# Predictions of a model fitted to DFT for materials that may not exist (not simulated directly)

We ran an ML model of the study of a defect (r2SCAN, against HSE06's band edges) on Na on Lu's site in LuGa3C3 [P63/mmc] (remark: further charges may be stable) and found that its defect formation enthalpy at mid-gap E_F under the growth conditions most favourable to the defect is 0.72 eV.

We ran ML-DFT-r2SCAN on the Pd₃P/AlGaN₂(0001̄) interface and found that its interfacial energy is 1.89 J m⁻².

When substitutional N on the Se site (N(Se)) in calcium selenide [No. 62] is calculated with ML-r2SCAN+rVV10 with HSE06 band edges (remark: further charges may be stable), the charge-state transition level (0/-) referenced to the VBM is 0.84 eV.

When Pmc21 AlGaN2(010) [wurtzite (10-10)] on P63/mmc InGaO3(11-20) is calculated with ML-r2SCAN+rVV10 with HSE06 band edges, the barrier height for holes going from the film to the substrate is 1.13 eV.

We ran ML-DFT-HSE06 on Pr on Be's site in Mg5BeS6 [C2/m] (remark: further charges may be stable; 4f levels left out) and found that its charge-state transition level (+/0) referenced to the VBM is 3.47 eV.

We ran ML-DFT-r2SCAN on amorphous germanium-antimony-selenium (11 at.% Ge, 7 at.% Sb and 82 at.% Se) (remark: a learned potential made the glass) and found that its ε_s is 10.1.

We ran ML-r2SCAN+rVV10 on a film of face-centered cubic Al(100) on rhombohedral perovskite LaCuO₃(011̄2) (remark: this method failed a lab check) and found that its work of separation (WoS) is 6.25 J m⁻².

When a-Si₁₉.₂Al₁₄.₄Mg₃.₃O₆₃.₂ is calculated with ML-DFT-r2SCAN (remark: a learned potential made the glass), the formation energy is -2.99 eV per atom.